Estimates, from a fitted model

# ML-estimated Young modulus [GPa]; ML-estimated highest Γ-point phonon frequency [cm⁻¹]; ML-estimated formation energy [eV/atom]; ML-estimated Debye temperature [K]
Zr-Bi-Sn compound Zr4Bi11.48Sn0.52 | 64, 170, -0.36, 160
Sr2InAgGe2 | 76, 220, -0.54, 230
Ti0.65Cr0.0033Ta0.1067V0.24N | 410, 640, -1.59, 730
BPt2 | 165, 590, -0.21, 250
HfP2O7 | 138, 1300, -2.98, 490
V-Sn compound V3Sn4 | 144, 300, -0.12, 310
titanium aluminum nitride (Ti0.94Al0.06N) | 453, 620, -1.76, 860
AlHf3CN | 300, 630, -1.17, 430
Zr0.84Ti0.16B2 | 519, 820, -1.06, 950
ZrNbScTiVC5 | 390, 730, -0.81, 710
Cr5TiC6 | 383, 780, -0.23, 780
Ti0.885As0.112O0.0018Se0 | 158, 350, -0.35, 380
Ti6LiSiN4 | 303, 640, -1.46, 690
erbium sodium tungsten oxide (ErNaW2O8) | 105, 930, -2.68, 330
Er-Cd-In compound ErCd2In | 81, 140, -0.40, 210
Hf6Mn4Si7N3 | 289, 560, -0.92, 450